Rough figures, taken from calculations and perturbed at random.

Approximate DFT-r2SCAN energy to transfer the dopant from the Al0.5Ga0.5As interior to the interface for cadmium substituted for aluminum or gallium at the interface between Al0.5Ga0.5As and the GaAs(001) substrate (0.78×10¹⁴/cm²): about -0.01 eV.
If you need the energy to transfer the dopant from the In0.5Ga0.5As interior to the interface for carbon substituted for arsenic or phosphorus at the interface between In0.5Ga0.5As and the InP(001) substrate (0.72×10¹⁴/cm²), approximate DFT-r2SCAN gives 0.12 eV.
Checked the approximate DFT-r2SCAN energy to transfer the dopant from the In0.5Al0.5As interior to the interface for tellurium substituted for arsenic or phosphorus at the interface between In0.5Al0.5As and the InP(001) substrate (0.72×10¹⁴/cm²) and got about -0.15 eV.
At the approximate DFT-r2SCAN level, the energy to transfer the dopant from the GaN interior to the interface for aluminum substituted for gallium or indium at the interface between In0.25Ga0.75N and the GaN(0001) substrate (0.71×10¹⁴/cm²) is about -0.09 eV.
The short answer is that the approximate DFT-HSE06 solute segregation energy ΔE_seg referenced to a bulk-like site in Ge for Sn in place of Ge or Si at the interface of Ge on Si(110) (1.59×10¹⁴ per cm²) is 0.0 eV.
In this work, the energy to transfer the dopant from the Al0.25Ga0.75N interior to the interface for Bi in place of N at the interface of Al0.25Ga0.75N on GaN(0001) (2.85×10¹⁴ per cm²) at the approximate DFT-HSE06 level is -0.4 eV.
Checked the approximate DFT-r2SCAN energy to transfer the dopant from the AlN interior to the interface for As substituting for N at the AlN/GaN(0001) heterointerface (2.85×10¹⁴/cm²) and got -1.6 eV.
Checked the approximate DFT-r2SCAN energy to transfer the dopant from the Si0.5Ge0.5 interior to the interface for Cu as an interstitial at the interface of Si0.5Ge0.5 on Ge(001) (0.78×10¹⁴ per cm²) (remark: another sort of site lies lower; the alloy is an ordered stand-in) and got about 0.0 eV.
The short answer is that the approximate DFT-HSE06 energy to transfer the dopant from the GaAs interior to the interface for H as an interstitial at the interface of AlAs on GaAs(001) (1.56×10¹⁴ per cm²) (remark: a nearly equal site gives another shift) is about -0.1 eV.
For B replacing Ge or Si at the interface between Ge and the Si(001) substrate (0.84×10¹⁴/cm²), we find the approximate DFT-r2SCAN solute segregation energy ΔE_seg referenced to a bulk-like site in Si to be about -0.31 eV.
The approximate DFT-r2SCAN value of the solute segregation energy ΔE_seg referenced to a bulk-like site in Si for Pb in place of Ge or Si at the interface of Si0.75Ge0.25 on Si(001) (1.69×10¹⁴ per cm²) (remark: the alloy is an ordered stand-in) is about 0.0 eV.
